cubic lead diselenide in Pa-3, fluorine-on-selenium substitution (FSe), in the growth that favours it most by ML-r2SCAN+rVV10 with HSE06 band edges (remark: further charges may be stable) => E_form (EF at midgap) -0.13 eV
monoclinic Ga7ScSe20 in Cm, cerium-on-gallium substitution (CeGa), in the growth that favours it most by ML-r2SCAN+rVV10 with HSE06 band edges (remark: further charges may be stable) => E_form (EF at midgap) 1.89 eV
orthorhombic Al3Ba2BSe8 in Cccm, barium-site vacancy (VBa), in the growth that favours it most by ML-r2SCAN+rVV10 with HSE06 band edges (remark: further charges may be stable) => E_form (EF at midgap) 0.72 eV
monoclinic HfNa5As3 in P21/c, native sodium interstitial (Na_i), in the growth that favours it most by ML-r2SCAN+rVV10 with HSE06 band edges (remark: further charges may be stable) => E_form (EF at midgap) 0.11 eV
orthorhombic ordered Mg0.5Zn0.5Se in Pna21, aluminum-on-magnesium substitution (AlMg), in the growth that favours it most by ML-r2SCAN+rVV10 with HSE06 band edges (remark: further charges may be stable) => E_form (EF at midgap) -0.32 eV
hexagonal tungsten disulfide in P63/mmc, selenium-on-sulfur substitution (SeS) by an ML model of the study of a defect (r2SCAN+rVV10, against HSE06's band edges) (remark: further charges may be stable) => E_form (mid-gap Fermi level, growth conditions favoring the defect) 0.01 eV
trirutile zinc tantalate, zinc antisite on the tantalum site (ZnTa), in the growth that favours it most by ML-r2SCAN with HSE06 band edges (remark: further charges may be stable) => E_form (EF at midgap) 0.96 eV
triclinic V4Bi6CaO20 in P-1, yttrium-on-calcium substitution (Y_Ca), in the growth that favours it most by ML-r2SCAN with HSE06 band edges (remark: further charges may be stable) => E_form (EF at midgap) -0.58 eV
tetragonal AlHg2AgSe4 in I-4, selenium-site vacancy (VSe), in the growth that favours it most by ML-r2SCAN+rVV10 with HSE06 band edges (remark: further charges may be stable) => E_form (EF at midgap) 1.19 eV
monoclinic TiZnCaO4 in P21/c, calcium antisite on the zinc site (CaZn), in the growth that favours it most by ML-r2SCAN with HSE06 band edges (remark: further charges may be stable) => E_form (EF at midgap) 0.92 eV
cubic Ga3ScAs4 in P-43m, silicon-on-arsenic substitution (SiAs), in the growth that favours it most by ML-r2SCAN+rVV10 with HSE06 band edges (remark: further charges may be stable) => E_form (EF at midgap) 0.81 eV
tetragonal ZnBeSi2As4 in I-4, barium-on-zinc substitution (BaZn) by an ML model of the study of a defect (r2SCAN, against HSE06's band edges) (remark: further charges may be stable) => E_form (mid-gap Fermi level, growth conditions favoring the defect) 3.94 eV
GeSiS4 in I-4, Si vacancy, in the growth that favours it most by ML-r2SCAN with HSE06 band edges (remark: further charges may be stable) => E_form (EF at midgap) 2.02 eV
CaAl4O7 in Pmn21, interstitial Al, in the growth that favours it most by ML-r2SCAN with HSE06 band edges (remark: further charges may be stable) => E_form (EF at midgap) -0.95 eV
orthorhombic Ga4LaNaS8 in Fddd, interstitial hydrogen (H_i), in the growth that favours it most by ML-r2SCAN with HSE06 band edges (remark: further charges may be stable) => E_form (EF at midgap) 1.34 eV
triclinic ordered Hf0.25Zr0.75O2 in P1, nitrogen-on-oxygen substitution (NO), in the growth that favours it most by ML-r2SCAN with HSE06 band edges (remark: further charges may be stable) => E_form (EF at midgap) 1.37 eV